# A fitted model's guesses (not calculations)

ML-r2SCAN+rVV10 run on melt-quenched amorphous 61.3In2O3-21TiO2-17.7SnO2 (mol%) (remark: a learned potential made the glass) finished: mass density ρ_m = 6.53 g/cc
ML-r2SCAN with hybrid band edges run on amorphous Mg0.8In0.2O1.1–4H-SiC interface (remark: a learned potential made the glass; this method failed a lab check) finished: electron tunneling barrier = -1.22 eV
ML-DFT (r2SCAN) run on Lu3RhO6 [R-3], (10-11) surface, from the bulk band edges finished: ionization potential (IP) = 4.75 eV
ML-HSE06 + SOC run on interface of InAs0.3125P0.6875 with GaAs0.0625Sb0.9375, strained to In0.3125Ga0.6875As0.9375P0.0625 (001) (remark: this method failed a lab check) finished: conduction band offset of GaAs0.0625Sb0.9375 with respect to InAs0.3125P0.6875 = 0.59 eV
ML-r2SCAN+rVV10 run on melt-quenched amorphous N32Ge35Si33 (mass density 2.561 g cm⁻³) (remark: a learned potential made the glass) finished: energy of formation = -0.30 eV/atom
ML-DFT (r2SCAN) run on PuAu2Si2 [I4/mmm, #139], neutral Pu vacancy (V_Pu), Pu-rich finished: formation energy = 3.30 eV
ML-DFT (r2SCAN) run on Cr5Rh6Cu [Immm, #71] finished: bulk modulus B_0 = 193 GPa
ML-r2SCAN+rVV10 run on KBa4NaLi4F14 [P-1, #2] finished: bulk modulus B_0 = 58 GPa
ML-DFT (r2SCAN) run on Co2TiGe [Fm-3m] finished: formation enthalpy = -0.52 eV/atom
ML-r2SCAN with hybrid band edges run on amorphous Ta0.6La0.4O2.1–Ge interface (remark: a learned potential made the glass; this method failed a lab check) finished: electron tunneling barrier = 2.34 eV
ML-DFT (r2SCAN) run on V4B3 [R-3m] finished: electron-phonon resistivity at 300 K = 15.6 μΩ·cm
ML-DFT (r2SCAN) run on CePt2In2 [P21/m], neutral Ce vacancy, Ce-rich finished: formation energy = 3.96 eV
ML-DFT (r2SCAN) run on Mg7PtGe2 [P3m1, #156] finished: estimated energy gap = 0.00 eV
ML-DFT (r2SCAN) run on CoSeS [P2_13, #198] finished: Drude plasma energy ħΩ_p = 2.21 eV
ML-DFT (r2SCAN) run on crystalline AuRu/amorphous ZrO2 (remark: a learned potential made the glass; this method failed a lab check) finished: effective work function of the metal on the dielectric = 4.80 eV
ML-r2SCAN with HSE06 band edges run on interface between ScPt3 and ZnS(001) (remark: this method failed a lab check) finished: n-type SBH = 1.08 eV